compound & space group & method & interband ε$_2$ at 3 eV \\
\hline
Ga$_{11}$Co$_7$IrPt$_2$Pb & P2/m & ML-r2SCAN & 12.5 \\
HfMnP & Pnma & ML-r2SCAN & 14.8 \\
ThZn$_2$Sn$_2$ & I4/mmm & ML-r2SCAN & 18.2 \\
CaPdAu$_2$Ga$_4$ & R-3m & ML-r2SCAN & 10.2 \\
V$_{12}$Au$_3$Ga & P-31m & ML-r2SCAN & 18.1 \\
NdAl₇PdO₅ & R3̄m & ML-r2SCAN & 5.72 \\
LaTbFe$_3$Ni$_2$Ir$_3$ & P4/nmm & ML-r2SCAN & 17.0 \\
Mg$_3$As$_9$Ir$_4$Pd$_8$Au$_6$ & P-4m2 & ML-r2SCAN & 12.9 \\
SrMgAg2Al & I-4m2 & ML-r2SCAN & 4.31 \\
CaAl$_3$Sb & P4/nmm & ML-r2SCAN & 19.0 \\
Ag$_4$Au$_3$Ge & Immm & ML-r2SCAN & 6.37 \\
Y$_2$TiInO & P4/mmm & ML-r2SCAN & 11.4 \\
YSrCuGe$_2$Si & P-6m2 & ML-r2SCAN & 12.8 \\
Mg$_3$Ni$_4$P$_6$Pd$_2$ & Fmmm & ML-r2SCAN & 11.4 \\
PdZnAg$_2$ & P4/mmm & ML-r2SCAN & 8.3 \\
BaHfIr$_2$ & P4/mmm & ML-r2SCAN & 11.1 \\